Surrogate-model predictions

hexagonal La2O3, complex of Mo at a La site and a W atom occupying a La site | ML-HSE06 (remark: shallow levels aren't counted) | transition level below conduction band (-4/-5) 0 eV
polar orthorhombic HfO2, La_Hf-Na_i pair | ML-predicted HSE06 (remark: shallow levels aren't counted) | CBM-referenced depth of ε(0/-2) 0.44 eV
rutile SnO2 (space group P42/mnm), C on Sn's site next to a vacancy of O | ML-estimated HSE06 (remark: shallow levels aren't counted) | +2/+1 thermodynamic level below the CBM 0.15 eV
diamond cubic Si, vacant Si site with Pd substituting for Si as its nearest neighbour | ML-estimated HSE06 (remark: shallow levels aren't counted) | E_C − ε(-1/-2) 0.32 eV
cubic BN, O substituting for N as a nearest neighbour of Sc occupying one B site | estimated HSE06 (remark: shallow levels aren't counted) | transition level below conduction band (0/-1) 0.92 eV
wurtzite GaN, Si replacing a Ga atom beside Ag on the Ga site | estimated HSE06 (remark: shallow levels aren't counted) | charge transition level (0/-1) below the conduction band minimum 1.95 eV
4H-SiC (space group P63mc), Ga substituting for C and Mg substituting for Si side by side | ML-predicted HSE06 (remark: shallow levels aren't counted) | transition level below conduction band (-1/-2) 0.98 eV
fluorite CaF2, I-on-F substitution next to Cl on the F sublattice | ML-HSE06 (remark: shallow levels aren't counted) | depth of the 0/-1 level below the CBM 0.55 eV
2H-MoS2 (space group P63/mmc), interstitial Be next to interstitial vanadium (V, which isn't a vacancy) | ML-estimated HSE06 (remark: shallow levels aren't counted) | transition level below conduction band (+2/+1) 0.85 eV
anatase TiO2, Al_Ti-Zn_Ti pair | ML-predicted HSE06 (remark: shallow levels aren't counted) | energy of the -1/-3 transition below the conduction band bottom 2.26 eV